# Properties predicted by machine learning for known or invented materials

When Ca2AlTaO6 in R3 is calculated with ML-HSE06, the predicted band gap is 5.83 eV.
When Sr3GeO5 in I4/mcm is calculated with ML-HSE06, the predicted band gap is 4.47 eV.
When C17H16ClNO2 in #2 is calculated with ML-HSE06, the predicted band gap is 3.65 eV.
We ran ML-HSE06 on Sc2Ge4PdSe6S4 in #4 and found that its predicted band gap is 1.79 eV.
When C18H11F in #4 is calculated with ML-HSE06, the predicted band gap is 2.99 eV.
We ran ML-HSE06 on MgAg6F8 in #148 and found that its predicted band gap is 2.32 eV.
When CaAlSiH in R3m is calculated with ML-HSE06+D3, the predicted band gap is 0.92 eV.
When Y3Rh7Ge4 in C2/m is calculated with ML-HSE06, the predicted band gap is 0.00 eV.
We ran ML-HSE06 on Y3TeSe3 in I4132 and found that its predicted band gap is 0.00 eV.
When Rb2PtO2 in #139 is calculated with ML-HSE06, the predicted band gap is 2.97 eV.
We ran ML-HSE06 on ScCu2Ni6S3 in #1 and found that its predicted band gap is 0.00 eV.
When Sr6Dy2Ga3IrO15 in #36 is calculated with ML-HSE06 (remark: 4f levels left out), the predicted band gap is 3.18 eV.
We ran ML-DD-RSH-CAM with spin-orbit coupling on NaBiTi2O6 in #146 and found that its predicted band gap is 4.28 eV.
When SnC in #58 is calculated with ML-HSE06, the predicted band gap is 0.61 eV.
When PrSc3Al4S3O9 in #1 is calculated with ML-HSE06 (remark: 4f levels left out), the predicted band gap is 3.76 eV.
We ran ML-GW (G0W0 from HSE06) on K2PdSi5S12 in #12 and found that its predicted band gap is 3.63 eV.
When Cu2TiF6 in #136 is calculated with ML-HSE06, the predicted band gap is 1.72 eV.
We ran ML-HSE06 on Pb5ZnGa6S15 in #40 and found that its predicted band gap is 3.14 eV.
When Hf3GaCN in P-3m1 is calculated with ML-HSE06, the predicted band gap is 0.00 eV.
We ran ML-GW (G0W0 from r2SCAN) on Ba2SeO in #166 and found that its predicted band gap is 3.49 eV.
We ran ML-HSE06 on Cs2SbAsP2Se14S2 in #2 and found that its predicted band gap is 2.12 eV.
When Sn4Ge6Se5S5 in #11 is calculated with ML-HSE06, the predicted band gap is 1.05 eV.
When AgScSi2O6 in C2/c is calculated with ML-HSE06, the predicted band gap is 4.73 eV.
We ran ML-HSE06 on CeVO4 in I41/a and found that its predicted band gap is 2.45 eV.